Machine-learning estimates, not calculations

We ran surrogate r2SCAN+rVV10 on La(111) on LaOBr(001) (matlockite structure) (remark: this method failed a lab check: a work of adhesion's change between two substrates) and found that its interfacial work of separation is 0.6 J m⁻².
We ran surrogate r2SCAN+rVV10 on an orthorhombic Cu3Al(100)/hexagonal Co(10-11) stack and found that its interfacial work of separation is 4.1 J m⁻².
When an orthorhombic VB(010)/cubic C(110) stack is calculated with surrogate r2SCAN+rVV10 (remark: this method failed a lab check: work of separation), the interfacial work of separation is 5.4 J m⁻².
When Cmcm CaTi2O4(010) on Pmmn Ag3Sn(100) is calculated with surrogate r2SCAN+rVV10, the interfacial work of separation is 1.6 J m⁻².